compound  space group  case  functional  remark  result
(320) Ca6HfAgO9 surface  Pna2_1  -  ML-r2SCAN  -  occupied surface-state energy referenced to the valence band top 0.222 eV
InZrPt6  P4/mmm  -  ML-r2SCAN  -  CIELAB lightness L* 82.6
GaSnTaO6  P42nm  -  ML-r2SCAN+rVV10 shifted to the HSE06 gap  -  threshold energy for direct absorption of 1 per micrometer 4.89 eV
CeZn4Mg8  I4/mmm  -  ML-r2SCAN  probably metallic, and in good metals electrons carry most of the heat  κ_L,min 0.90 W/mK
BaSnAs2  I4/mcm  -  ML-HSE06  -  optical birefringence 0.402
Ni3(SeO3)2Cl2  C2/m  -  ML-r2SCAN+rVV10  -  valence-band separation E_v1 − E_v2 within the VBM spin channel 0.053 eV
CaTiO3  Cmcm  (011) surface, from the bulk band edges  ML-r2SCAN  -  electron affinity (EA) 3.99 eV
Cr2IrPt  Pmn2_1  -  ML-r2SCAN  -  reflectivity (450 nm) 59.8 %
Cs5Ca3Hg2F15  P-62m  -  ML-r2SCAN shifted to the HSE06 gap  -  predicted onset–gap separation (E_onset − E_gap) 0.764 eV
SrCa3Rh  Pmn2_1  -  ML-r2SCAN+rVV10  -  bandgap calculated with spin–orbit coupling (SOC) 0.00 eV
Y2Hf10Co2SiSn5C7  P1  -  ML-r2SCAN  -  shear sound velocity 2.91 km/s
RbGeI2Br  Cm  -  ML-r2SCAN+rVV10  -  predicted direct band gap with SOC 0.59 eV
SnCSe  P2_1/c  -  ML-r2SCAN  -  Debye temperature from the first moment of the phonon density of states 601 K
Cr14VS20  C2/m  -  ML-r2SCAN+rVV10  -  longitudinal sound velocity v_L 6.23 km/s
Ba3Zr2O7  I4/mmm  -  ML-r2SCAN + SOC  -  spin-splitting parameter α of the valence band 0.0000 eV Å
Al3Ga3AgAu4  Immm  -  ML-r2SCAN  -  volume-normalised absorption cross-section of a small spherical particle in water over 400–700 nm 14.1 μm²/μm³